Y2Ge3N4 (I4/mmm, No. 139) by ML-DFT-r2SCAN → lowest plasmon frequency 13.1 eV
Mg4Pd3Ag (R-3m, No. 166) by ML-DFT-r2SCAN → lowest plasmon frequency 11.5 eV
Ba3Sr2Ga2 (Pnma) by ML-DFT-r2SCAN → lowest plasmon frequency 8.5 eV
Mn4Cu6Ni9Ge8 (Cmm2, No. 35) by ML-DFT-r2SCAN → lowest plasmon frequency 17.5 eV